Estimates from a network trained on simulations

Formula & Space group & System & Functional & Remark & Result \\
\hline
Rh3Mo4 & R-3m & (11-20) surface & ML-r²SCAN & - & surface energy γ 2.67 J/m² \\
Y4InN5 & R-3m & Y on N's site & ML-HSE & further charges may be stable & E(0/-) - E_VBM 1.77 eV \\
Ag4Te3Se2 & C2/m & - & ML-r2SCAN+rVV10 & - & estimated band-gap energy 0.00 eV \\
Ba14Y7Zr2Ge7Te40 & Imm2 & - & ML-r2SCANh & - & ΔH_f -1.47 eV/atom \\
La2Zn15Fe2Pd4 & P4/nmm & - & ML-r²SCAN & - & ΔH_f -0.33 eV/atom \\
dilanthanum triselenide & Fddd & lanthanum vacancy migration, ion charge: 3, path: the easiest & ML-r2SCAN on a learned potential's paths & - & E_mig 1.25 eV \\
Bi3Sb5Te3S9 & P2_1/m & (001) facet & ML-r2SCAN+rVV10 & - & surface energy γ 0.19 J/m² \\
ScFeN3 & C2/m & - & ML-r²SCAN & - & hole eff. mass 1.52 m_e \\
praseodymium orthotantalate & I4_1/amd & chlorine at the oxygen position (Cl_O), in the growth regime where the defect forms most readily & ML-r2SCAN with HSE06 band edges & further charges may be stable & defect formation enthalpy with the Fermi energy at midgap 1.16 eV \\
Cu3Zr & P63/mmc & (0001) surface & an ML model of the study of adsorption in HSE06 (starting from r2SCAN's structures) & - & sulfur adsorption energy calculated with the HSE06 hybrid functional -2.72 eV \\
LiAgCl2 & I-42d & - & ML-r2SCAN+rVV10 & - & CBM effective mass 0.45 m_e \\
interface of GaAs with In0.25Al0.6875Ga0.0625P on InP(001) & - & - & ML-HSE06 + spin-orbit coupling & this method failed a lab check & ΔE_c (In0.25Al0.6875Ga0.0625P relative to GaAs) 0.24 eV \\
Bi4I9F3 & R-3 & - & ML-r2SCAN+rVV10 & - & incompressibility 14.7 GPa \\
Gd4Al4O11 & P3 & T/K = 300 & ML-r2SCAN+U & - & κ_lat without phonon-isotope scattering 5.3 W m⁻¹ K⁻¹ \\
GeSb2Te4(0001) (R-3m)/Ta4N5(001) (I4/m) & - & - & ML-r2SCAN+rVV10 & this method failed a lab check & work of interfacial separation 0.87 J/m² \\
C12H16MgO8 & P21/c & O migration by the vacancy mechanism, charge: -2, path: the easiest & ML-HSE06 on a learned potential's paths & - & E_mig 1.16 eV \\
metallic silver & Fm-3m & isolated Pt impurity & ML-r²SCAN & - & solution energy relative to the elemental solute -0.01 eV \\
NiAl(110) (Pm-3m)/Rh(111) (Fm-3m), fit 2 & - & - & ML-r2SCAN+rVV10 & this method failed a lab check & work of interfacial separation 4.43 J/m² \\
Ba3Te4 & R-3m & neutral barium vacancy defect (Vac_Ba), Ba-rich chemical potentials & ML-r2SCAN+rVV10 & - & ΔE_f 5.98 eV \\
CuGa4O8H3 & R-3m & - & ML-r²SCAN & without LO-TO splitting & top zone-centre optical mode 2301 cm^-1 \\
R3c Ag3AsS3(11-20) on F-43m CdS(100) & - & - & ML-r2SCAN+rVV10 with HSE06 band edges & - & ΔE_v (Ag3AsS3 relative to CdS) 1.12 eV \\
Hf21.1Si11.4Sc1O66.5 glass & - & - & ML-r2SCAN with HSE06's shift & a learned potential made the glass; this method failed a lab check & estimated band gap energy by the Tauc method 5.79 eV \\
Be17Si3Ru2Pt6 & P6_3/mmc & - & ML-r²SCAN & - & ΔH_f -0.56 eV/atom \\
BaZr2O4 & Pmma & - & ML-r2SCAN+U & - & estimated band-gap energy 0.00 eV \\